Approximate values from a learned model for real and hypothetical materials (not calculations)

ML-r²SCAN with HSE06 band edges predicts that Si (111) contacted by IrO2 (remark: this method failed a lab check) has an n-type SBH of 0.47 eV. ML-r²SCAN with HSE06 band edges predicts that GaAs (100) contacted by MgLa (remark: this method failed a lab check) has an n-type SBH of 0.26 eV. ML-r²SCAN with HSE06 band edges predicts that Si (111) contacted by V2C, with segregated Mg (remark: this method failed a lab check) has an n-type SBH of 0.40 eV. ML-r²SCAN with HSE06 band edges gives Si (111) contacted by Cu2As (remark: this method failed a lab check) an n-type SBH of 0.52 eV. ML-r²SCAN with HSE06 band edges gives c-BN (110) contacted by PdSb (remark: this method failed a lab check) an n-type SBH of 2.62 eV. ML-r²SCAN with HSE06 band edges predicts that 3C-SiC (110) contacted by Ni2Ga3 (remark: this method failed a lab check) has an n-type SBH of 0.73 eV. ML-r²SCAN with HSE06 band edges predicts that GaAs (100) contacted by Mo2B (remark: this method failed a lab check) has an n-type SBH of 0.63 eV. ML-r²SCAN with HSE06 band edges predicts that InP (110) contacted by IrGa (remark: this method failed a lab check) has an n-type SBH of 0.29 eV. ML-r²SCAN with HSE06 band edges gives AlGaN2 (000-1) contacted by Mo3Ge (remark: this method failed a lab check) an n-type SBH of 1.87 eV. ML-r²SCAN with HSE06 band edges gives ZnS (001) contacted by YPd3 (remark: this method failed a lab check) an n-type SBH of 0.99 eV. ML-r²SCAN with HSE06 band edges predicts that InP3 on SiGe(001) (remark: this method failed a lab check) has an n-type SBH of 0.51 eV. ML-r²SCAN with HSE06 band edges gives ZnO (10-10) contacted by TiCo2 (remark: this method failed a lab check) an n-type SBH of -0.22 eV. ML-r²SCAN with HSE06 band edges gives Ge (100) contacted by AuCu3 (remark: this method failed a lab check) an n-type SBH of 0.59 eV. ML-r²SCAN with HSE06 band edges predicts that InAs (100) contacted by ZrIr3 (remark: this method failed a lab check) has an n-type SBH of -0.34 eV. ML-r²SCAN with HSE06 band edges predicts that Ga2AsP (001) contacted by AuCu3 (remark: this method failed a lab check) has an n-type SBH of 1.16 eV. ML-r²SCAN with HSE06 band edges gives ZnO (000-1) contacted by CrB (remark: this method failed a lab check) an n-type SBH of -0.30 eV. ML-r²SCAN with HSE06 band edges gives AlAs (001) contacted by IrTe2 (remark: this method failed a lab check) an n-type SBH of 1.04 eV. ML-r²SCAN with HSE06 band edges gives c-BN (110) contacted by TiNi2Ga (remark: this method failed a lab check) an n-type SBH of 2.98 eV. ML-r²SCAN with HSE06 band edges gives H-terminated diamond (110) contacted by TiS (remark: this method failed a lab check) an n-type SBH of 4.91 eV. ML-r²SCAN with HSE06 band edges gives InP (100) contacted by Au2Bi (remark: this method failed a lab check) an n-type SBH of 0.45 eV. ML-r²SCAN with HSE06 band edges predicts that β-Ga2O3 (001) contacted by YNi3 (remark: this method failed a lab check) has an n-type SBH of -0.03 eV. ML-r²SCAN with HSE06 band edges predicts that CrB2 on AlSb(001) (remark: this method failed a lab check) has an n-type SBH of 0.92 eV. ML-r²SCAN with HSE06 band edges predicts that β-Ga2O3 (010) contacted by ScNi (remark: this method failed a lab check) has an n-type SBH of 0.03 eV. ML-r²SCAN with HSE06 band edges predicts that LuB2 on AlAs(001) (remark: this method failed a lab check) has an n-type SBH of 0.64 eV. ML-r²SCAN with HSE06 band edges gives GaSb (100) contacted by TiPdGe (remark: this method failed a lab check) an n-type SBH of 0.40 eV. ML-r²SCAN with HSE06 band edges predicts that AlAs (001) contacted by TiNi2Ga (remark: this method failed a lab check) has an n-type SBH of 0.74 eV. ML-r²SCAN with HSE06 band edges gives Ta3Sb on H-terminated diamond(111) (remark: this method failed a lab check) an n-type SBH of 4.91 eV. ML-r²SCAN with HSE06 band edges predicts that diamond (100) contacted by La3In (remark: this method failed a lab check) has an n-type SBH of 4.35 eV. ML-r²SCAN with HSE06 band edges gives AlGaN2 (10-10) contacted by ZrAg (remark: this method failed a lab check) an n-type SBH of 1.38 eV. ML-r²SCAN with HSE06 band edges predicts that CdSe (0001) contacted by HfRh (remark: this method failed a lab check) has an n-type SBH of -0.44 eV. ML-r²SCAN with HSE06 band edges gives AlP (110) contacted by ReSi (remark: this method failed a lab check) an n-type SBH of 0.71 eV. ML-r²SCAN with HSE06 band edges predicts that PdCu on 6H-SiC(000-1) (remark: this method failed a lab check) has an n-type SBH of 1.06 eV.